Estimates, from a fitted model

# ML-estimated band gap energy [electron volts]; ML-estimated thermal expansion coefficient α [10⁻⁶/K]; ML-estimated bulk modulus [GPa]; ML-estimated high-frequency dielectric constant
Si₀.₉Bi₀.₁O₂: 5.6 9 61 2.64
CuAl0.29Ga0.71Te2: 1.5 9 52 9.0
In0.99Ga0.01As0.99Sn0.01: 0.48 5.1 59 12.2
Sr₃CuRhS₆: 1.4 14 63 6.5
Na₁.₄Ag₀.₆ZnHfS₄: 2.4 16 51 5.5
NbS4Ir: 1.1 10 60 14.0
CdSe0.77Te0.23: 1.5 4.1 50.0 6.4
CsScP₂O₆: 5.9 11 66 2.77
Ge₀.₂₁Pb₀.₇₉Se: 0.31 18 46.5 20.3
Cs₂SnI₅.₉Br₀.₁: 1.3 40 10.4 4.53
CsHg1.6Cd0.4GaO4: 2.7 13 62 3.69
Se4Y2Zn: 1.8 9 62 6.0
Ti₀.₉₂V₂Sn₀.₀₈O₇: 2.3 1.1 61 4.43
Nd₂.₉₅La₀.₀₅CoGaS₇: 1.6 11 65 6.2
RbSn0.81Ge0.19Br3: 2.0 29 15.1 4.53
Cs₂SnBr₁.₇₉Cl₄.₂₁: 3.9 40 10.5 2.90
Yb₀.₂Gd₀.₈As₂S₄: 1.6 14 38.1 8.2
Nb₆Si₄Ni₃O₂₆: 3.3 6.5 152 4.34
Cs3CdCl5: 5.3 33 14.1 2.63
Sr3InSe4Br: 2.7 16 38.0 5.1
AgInGeS₄: 2.6 8.0 36.7 5.7
CdS0.83Se0.17: 2.2 4.0 59 5.4
Sr₁.₇₆₄H₂.₄₀₂₅F₀.₁₂₆₅I: 3.4 23 29.8 4.22
MgNbSSe₂: 1.0 12 49.9 10.0
Tb₀.₉Tm₀.₁Ga₃S₆: 2.7 10 56 5.9
Ge0.24Sn2.76N4: 1.8 6.6 177 6.6
Nd4Eu3Fe3S15: 0.9 12 73 8.9
K4Sn2AgCl13: 3.3 34 16.4 2.85
K3Bi1.58Sb0.42Br9: 2.4 33 14.5 4.12
YCrTe₃: 0.12 12 45.3 12.8
Sn₃Bi₄S₆O₆: 1.4 12 68 9.1
Ce0.96Fe0.8Bi0.2O3: 1.9 10 163 6.0